Task: estimate the ML-r2SCAN result for Fe64Co16B7P13 amorphous alloy (remark: a learned potential made the glass; the modulus is about 15% above a fully relaxed glass's).
Answer: Young's modulus 153 GPa

Task: estimate the ML-r2SCAN result for a-Ge26As20Te34Se20 (remark: a learned potential made the glass).
Answer: static dielectric constant 17.2

Task: estimate the ML-HSE06 result for the (010) orthorhombic ZnInPSe surface (Pca21) (from the bulk band edges).
Answer: ionization potential 5.85 eV

Task: estimate the ML-PBEsol result for the (11-21) surface of Fe6O (P-31m).
Answer: work function 4.65 eV

Task: estimate the ML-r2SCAN result for rhombohedral Ag2TeTiO6 (R3).
Answer: energy of formation -1.44 eV per atom

Task: estimate the ML-r2SCAN result for ScAl3 on CdSe(10-10).
Answer: interface energy -0.02 J/m²

Task: estimate the ML-r2SCAN result for SrWO4 (I41/a).
Answer: mean lattice thermal conductivity with one isotope of each element at 300 K by the Boltzmann equation in r2SCAN 3.3 W/(m K)

Task: estimate the ML-r2SCAN result for a-HfO2 covered by Sc3Au, with 2 O/nm² at the interface (remark: a learned potential made the glass; this method failed a lab check).
Answer: effective work function 3.39 eV

Q: What does ML-r2SCAN give for orthorhombic ordered Ba0.5Sr0.5In2 (Imm2)?
A: The energy of formation is -0.61 eV per atom.

Q: What does ML-r2SCAN give for triclinic Mg6Cr2In2PbO16 (P1)?
A: The mean lattice thermal conductivity with one isotope of each element at 300 K by the Boltzmann equation in r2SCAN is 3.4 W/(m K).

Task: estimate the ML-r2SCAN result for the (111) surface of NaAgS (P4/nmm).
Answer: ionization potential 4.15 eV

Q: What does ML-r2SCAN give for the (010) surface of Mg2Pt(OH)8 (P21/c) (from the bulk band edges)?
A: The ionization potential is 5.34 eV.

Task: estimate the ML-HSE06+SOC result for MgTe/Hg0.5Mg0.5S0.25Te0.75, pseudomorphic on HgS(001) (remark: this method failed a lab check).
Answer: electron barrier from the first layer into the second -1.00 eV

Q: What does ML-PBEsol give for trigonal Fe3RuSi4 (P3)?
A: The bulk modulus is 238 GPa.

Task: estimate the ML-r2SCAN result for orthorhombic Mg2SbO2(AsO4) (Cmcm).
Answer: mean electron mass 0.98 electron masses

Task: estimate the ML-r²SCAN+rVV10 with HSE06 band edges result for a film of hexagonal Ni3N(0001) on cubic CaS(100) (remark: this method failed a lab check).
Answer: electron barrier 0.72 eV

Task: estimate the ML-r²SCAN+rVV10 with HSE06 band edges result for P4/mmm FePt(101) on Fd-3m MgAl2O4(100) (remark: this method failed a lab check).
Answer: electron barrier 3.36 eV

Task: estimate the ML-r2SCAN result for V_O^× in η-Ti4Co2O (O-rich conditions).
Answer: defect formation energy 6.21 eV

Q: What does ML-r2SCAN give for ScPt6Ga (P4/mmm)?
A: The predicted band gap is 0.00 eV.

Q: What does ML-r²SCAN with HSE06 band edges give for Ti2N on InAlAs2(001) (remark: this method failed a lab check)?
A: The electron barrier is 0.54 eV.

Q: What does ML-r2SCAN give for a pair of Si_Co and Co_Si antisite defects in cubic NdCoSi (P213) (charge: 0)?
A: The energy to exchange two nearby atoms is 1.80 eV.

Q: What does ML-r²SCAN+rVV10 give for BL Ga2TeS (remark: this method failed a lab check)?
A: The work of separation is 0.240 J/m².

Task: estimate the ML-HSE06+SOC result for In0.75Ga0.25As/ZnSe0.875Te0.125 on AlAs0.8125P0.1875(110) (remark: this method failed a lab check).
Answer: hole barrier from the first layer into the second 0.99 eV

Q: What does ML-r2SCAN give for a-Fe55Si24B9P12 (remark: a learned potential made the glass; the modulus is about 15% above a fully relaxed glass's)?
A: The Young's modulus is 172 GPa.